Estimates for ideal, clean interfaces

[surrogate r2SCAN+rVV10] Ta (110) coating on tungsten carbide-structured MoC (10−10) (remark: this method has passed no lab check, and failed one on pairs that react): ideal work of separation (W_sep) = 6.34 J/m²
[surrogate r2SCAN+rVV10] Cmce Ga(111) on I-42d MgSiAs2(100) (remark: this method failed a lab check: work of separation): separation work = 1.3 J/m²
[surrogate r2SCAN+rVV10] B2 ErMg (110) on a fcc Pb (111) substrate: separation work = 1.73 J/m²
[surrogate r2SCAN+rVV10] cubic Li3Sb (111) on a trigonal SrMg2Sb2 (0001) substrate: separation work = 1.19 J/m²
[surrogate r2SCAN+rVV10] P4/mbm V3B2(110) on P-6m2 MoP(0001): separation work = 5.65 J/m²
[surrogate r2SCAN+rVV10] Nb (110) coating on wurtzite-structured ZnO (11−20) (remark: this method failed a lab check: a work of adhesion's change between two substrates): ideal work of separation (W_sep) = 2.54 J/m²
[surrogate r2SCAN+rVV10] tetragonal HfH2 (101) on a fluorite-type NiSi2 (111) substrate: separation work = 2.36 J/m²
[surrogate r2SCAN+rVV10] orthorhombic Co2Si (001) on a cubic CdF2 (111) substrate (remark: this method failed a lab check: work of separation): separation work = 0.83 J/m²
[surrogate r2SCAN+rVV10] tetragonal BaNb4O6 (001) on a fcc Pt (100) substrate: separation work = 2.34 J/m²
[surrogate r2SCAN+rVV10] Fm-3m LaSb(100) on F-43m InSb(100) (remark: this method failed a lab check: work of separation): separation work = 0.96 J/m²
[surrogate r2SCAN+rVV10] C2/m AlNbO4(001) on I-42d CuGaS2(101): separation work = 0.37 J/m²
[surrogate r2SCAN+rVV10] fluorite-type PrH2 (111) on a monoclinic HfO2 (10-1) substrate (remark: this method failed a lab check: work of separation): separation work = 1.4 J/m²
[surrogate r2SCAN+rVV10] B2 TiTc (110) on a B2 TiRe (100) substrate: separation work = 5.58 J/m²
[surrogate r2SCAN+rVV10] D022 NbGa3 (112) on a TiSi2 (010) [Cmcm] substrate: separation work = 3.09 J/m²
[surrogate r2SCAN+rVV10] orthorhombic Ta5B6 (010) on an orthorhombic LaAsTe (100) substrate (remark: this method failed a lab check: work of separation): separation work = 1.16 J/m²
[surrogate r2SCAN+rVV10] tetragonal CoGa3 (100) on an orthorhombic Rh2S3 (100) substrate (remark: this method failed a lab check: work of separation): separation work = 1.98 J/m²